Surrogate-model predictions

According to estimated HSE06, a defect pair of a vanadium interstitial defect and a F interstitial defect in elemental silicon (remark: shallow levels aren't counted) has a trap level E_t − E_v (+1/0) of 0.67 eV. According to surrogate HSE06, the Sn_Ga-Hf_Ga complex in gallium mononitride (remark: shallow levels aren't counted) has a trap level E_t − E_v (+2/+1) of 3.09 eV. At the surrogate HSE06 level, Ge on C's site next to Ge on Si's site in 4H-SiC (P63mc) (remark: shallow levels aren't counted) shows a trap level E_t − E_v (+1/0) of 0.37 eV. According to estimated HSE06, Be on In's site next to interstitial O in InGaZnO4 (P2/m) (an ordered alloy) (remark: shallow levels aren't counted) has a trap level E_t − E_v (+1/0) of 0.76 eV. At the ML-estimated HSE06 level, a vacancy of Cd next to interstitial O in zinc-blende CdTe (F-43m) (remark: shallow levels aren't counted) shows a trap level E_t − E_v (+1/0) of 0.12 eV. At the ML-predicted HSE06 level, the N_i-N_O complex in monoclinic hafnium(IV) oxide (remark: shallow levels aren't counted) shows a trap level E_t − E_v (+1/0) of 2.42 eV. At the ML-predicted HSE06 level, the Ni_i-N_As complex in aluminium arsenide (remark: shallow levels aren't counted) shows a trap level E_t − E_v (+2/+1) of 0.1 eV. According to surrogate HSE06, La on Zr's site next to interstitial Mn in HfZrO4 (Pc) (an ordered alloy) (remark: shallow levels aren't counted) has a trap level E_t − E_v (-3/-4) of 5.58 eV. According to ML-HSE06, the Ni_Ge-Lu_Ge complex in alpha-quartz germanium(IV) oxide (P3_121) (remark: shallow levels aren't counted) has a trap level E_t − E_v (+1/0) of 1.18 eV. At the surrogate HSE06 level, the O_i-Cl_i complex in A-lanthanum sesquioxide (remark: shallow levels aren't counted) shows a trap level E_t − E_v (+3/+1) of 0.78 eV. According to estimated HSE06, the O_i-Ca_In complex in bixbyite diindium trioxide (remark: shallow levels aren't counted) has a trap level E_t − E_v (+1/0) of 1.24 eV. According to estimated HSE06, N on O's site next to Sr on Al's site in α-Al2O3 (R-3c) (remark: shallow levels aren't counted) has a trap level E_t − E_v (+2/0) of 1.9 eV. According to estimated HSE06, the F_N-F_N complex in hexagonal boron nitride (remark: shallow levels aren't counted) has a trap level E_t − E_v (+2/+1) of 2.33 eV. At the ML-HSE06 level, the Sn_Hf-Sc_Si complex in zircon-type hafnium(IV) silicate (remark: shallow levels aren't counted) shows a trap level E_t − E_v (0/-1) of 0.86 eV. At the estimated HSE06 level, the O_i-F_Si complex in zinc-blende SiGe (alloy in an ordered configuration) (remark: shallow levels aren't counted) shows a trap level E_t − E_v (0/-1) of 0.74 eV. At the ML-HSE06 level, P on O's site next to interstitial Ni in β-Ga2O3 (C2/m) (remark: shallow levels aren't counted) shows a trap level E_t − E_v (+7/+5) of 0.83 eV. At the surrogate HSE06 level, Sn on Y's site next to interstitial Li in cubic Y2O3 (Ia-3) (remark: shallow levels aren't counted) shows a trap level E_t − E_v (0/-2) of 5.07 eV. According to surrogate HSE06, the Ge_Ga-Ga_As complex in gallium monoarsenide (remark: shallow levels aren't counted) has a trap level E_t − E_v (+1/0) of 0.11 eV. According to surrogate HSE06, Fe on Si's site next to a vacancy of Zr in ZrSiO4 (I41/amd) (remark: shallow levels aren't counted) has a trap level E_t − E_v (+2/+1) of 0.58 eV. At the ML-estimated HSE06 level, B on Be's site next to Ti on Be's site in wurtzite BeO (P63mc) (remark: shallow levels aren't counted) shows a trap level E_t − E_v (-3/-4) of 8.92 eV. At the surrogate HSE06 level, Ba on Zr's site next to interstitial Cr in monoclinic ZrO2 (P21/c) (remark: shallow levels aren't counted) shows a trap level E_t − E_v (-2/-3) of 5.17 eV. According to ML-estimated HSE06, the Si_O-Be_La complex in rhombohedral lanthanum aluminium oxide (R-3c) (remark: shallow levels aren't counted) has a trap level E_t − E_v (-1/-2) of 3.61 eV. At the ML-HSE06 level, Al on C's site next to Br on C's site in C (Fd-3m) (remark: shallow levels aren't counted) shows a trap level E_t − E_v (-1/-2) of 4.99 eV. According to ML-HSE06, the C_i-Br_N complex in aluminium nitride (remark: shallow levels aren't counted) has a trap level E_t − E_v (+3/+2) of 0.95 eV. According to ML-estimated HSE06, the W_Ce-Sr_Ce complex in fluorite ceric oxide (remark: shallow levels aren't counted) has a trap level E_t − E_v (+2/0) of 0.69 eV. At the surrogate HSE06 level, the N_O-Li_Mg complex in magnesium monoxide (remark: shallow levels aren't counted) shows a trap level E_t − E_v (0/-1) of 1.74 eV. According to estimated HSE06, Ga on Mo's site next to W on Mo's site in 2H-MoS2 (P63/mmc) (remark: shallow levels aren't counted) has a trap level E_t − E_v (-1/-2) of 0.55 eV. At the surrogate HSE06 level, the Sn_Sr-C_Sr complex in tetragonal strontium titanium trioxide (I4/mcm) (remark: shallow levels aren't counted) shows a trap level E_t − E_v (0/-2) of 3.14 eV.